Machine-learning estimates, not calculations

ML-estimated r2SCAN+rVV10 run on TiB(101) [Pnma] grown on AlN(10-10) [P6₃mc] (remark: this method failed a lab check: work of separation) finished: ideal work of separation = 3.16 J/m^2
ML-estimated r2SCAN+rVV10 run on P-421c Pd4Se(100) on I-4 ZnGa2Se4(100) (remark: this method failed a lab check: work of separation) finished: ideal work of separation = 1.54 J/m^2
ML-estimated r2SCAN+rVV10 run on Cu₁₅Si₄(110) [I-43d] grown on ThO₂(110) [Fm-3m] (remark: this method failed a lab check: work of separation) finished: ideal work of separation = 1.25 J/m^2
ML-estimated r2SCAN+rVV10 run on Pt(111) [Fm-3m] grown on BaGeF₆(10-10) [R-3m] (remark: this method failed a lab check: work of separation) finished: ideal work of separation = 0.34 J/m^2
ML-estimated r2SCAN+rVV10 run on LaCu₂(0001) [P6/mmm] grown on InP(111)B [F-43m] (remark: this method failed a lab check: work of separation) finished: ideal work of separation = 2.73 J/m^2
ML-estimated r2SCAN+rVV10 run on Fm-3m KF(100) on P-4m2 InGaSb2(100) [zincblende (110)] finished: ideal work of separation = 0.27 J/m^2
ML-estimated r2SCAN+rVV10 run on ZrSiS(001) [P4/nmm] grown on NbN(100) [Fm-3m] finished: ideal work of separation = 1.2 J/m^2
ML-estimated r2SCAN+rVV10 run on Zr(10-11) [P6₃/mmc] grown on LaMg₂(111) [Fd-3m] finished: ideal work of separation = 2.35 J/m^2
ML-estimated r2SCAN+rVV10 run on CoAl(111) [Pm-3m] grown on Cr₃C(001) [Pnma] finished: ideal work of separation = 5.37 J/m^2
ML-estimated r2SCAN+rVV10 run on ThP(100) [Fm-3m] grown on LaMg₃(110) [Fm-3m] finished: ideal work of separation = 1.5 J/m^2
ML-estimated r2SCAN+rVV10 run on RuAl(100) [Pm-3m] grown on SrPd₂(100) [Fd-3m] finished: ideal work of separation = 2.95 J/m^2
ML-estimated r2SCAN+rVV10 run on Rh(111) coating on TaN(001) (rock salt structure) (remark: this method has passed no lab check, and failed one on pairs that react) finished: ideal work of separation = 4.59 J/m^2
ML-estimated r2SCAN+rVV10 run on Zr₃AlN(001) [Cmcm] grown on InN(11-20) [P6₃mc] (remark: this method failed a lab check: work of separation) finished: ideal work of separation = 3.22 J/m^2
ML-estimated r2SCAN+rVV10 run on BaSnO₃(100) [Pm-3m] grown on XeF₃(11-1) [P2₁/c] finished: ideal work of separation = 0.83 J/m^2
ML-estimated r2SCAN+rVV10 run on SrZrO₃(100) [Pm-3m] grown on LiF(100) [Fm-3m] finished: ideal work of separation = 1.06 J/m^2
ML-estimated r2SCAN+rVV10 run on LiAlGe(110) [F-43m] grown on RbNdS₂(10-14) [R-3m] finished: ideal work of separation = 0.65 J/m^2